Estimates, from a fitted model

For each compound: ML-estimated enthalpy of formation ΔH_f [eV/atom]; ML-estimated modulus of rigidity [GPa]
ScClO is -3.34 28
V0.04Cr0.96O0.97 is -1.95 70
Sr2Al2As4O13 is -2.37 41
ErAu3 is -0.67 36
Dy6Si4SeO16 is -3.54 66
P4/nmm CaO2 is -2.25 53
Pnma CaPb2WSe6 is -0.75 16
Ag2TeO4 is -0.75 17
ZrGd is -0.10 29
Ir2Nd5 is -0.55 18
PrCr3SbP3 is -0.71 63
AgZn2 is -0.07 32
RbFe(SO4)2 is -1.77 25
AuS is -0.04 14
Cs3FeF6 is -2.89 12
Fe3Pb is 0.17 42
LaB12 is -0.33 190
Fm-3m Rb2NaLuBr6 is -2.11 9
Ge0.02Ti0.98O2 is -3.24 100
PbBr4 is -0.56 4.9
BaPtF6 is -2.61 19
Ti0.5Hf0.5N0.91 is -1.89 170
Tm3Hg3S2I2Br9 is -1.37 9
Ni2H3Cl is -0.28 26